ML estimates for real and hypothetical materials (not calculations)

With ML-HSE06, we obtain for SiPt<sub>2</sub>Pb<sub>9</sub>O<sub>15</sub> in #4 (remark: without LO-TO splitting) a top optical phonon of 873 cm-1.
Calculations on CaMn<sub>3</sub>O<sub>4</sub> (calcium manganese oxide) in #65 with ML-r2SCAN (remark: without LO-TO splitting) yield a top optical phonon of 501 cm-1.
Calculations on Al<sub>2</sub>TiBr<sub>8</sub> (aluminum titanium bromide) in #58 with ML-r2SCAN+U+rVV10 (remark: without LO-TO splitting) yield a top optical phonon of 456 cm-1.
With ML-r2SCAN, we obtain for Mg<sub>2</sub>Ir<sub>3</sub>O<sub>8</sub> (magnesium iridium oxide) in #166 (remark: without LO-TO splitting) a top optical phonon of 655 cm-1.
With ML-HSE06, we obtain for CsLu<sub>2</sub>ScFeO<sub>7</sub> in #14 (remark: without LO-TO splitting) a top optical phonon of 732 cm-1.
With ML-r2SCAN, we obtain for LaMoN<sub>3</sub> (lanthanum molybdenum nitride) in #161 (remark: without LO-TO splitting) a top optical phonon of 931 cm-1.
Calculations on BiZnCl<sub>3</sub> (bismuth zinc chloride) in #146 with ML-r2SCAN (remark: without LO-TO splitting) yield a top optical phonon of 268 cm-1.
Calculations on Sr2Bi2O5 in Ima2 with ML-r2SCAN (remark: without LO-TO splitting) yield a top optical phonon of 605 cm-1.
With ML-HSE06+D3, we obtain for tellurium disulfide in #164 (remark: without LO-TO splitting) a top optical phonon of 317 cm-1.
With ML-r2SCAN+rVV10, we obtain for Ba<sub>4</sub>SiSb<sub>2</sub>Pb<sub>3</sub>S<sub>14</sub> in #4 (remark: without LO-TO splitting) a top optical phonon of 518 cm-1.
With ML-r2SCAN, we obtain for Co2NiSn in Fm-3m (remark: without LO-TO splitting) a top optical phonon of 224 cm-1.
With ML-r2SCAN, we obtain for LaTaIn8Bi8O28 in P-1 (remark: without LO-TO splitting) a top optical phonon of 706 cm-1.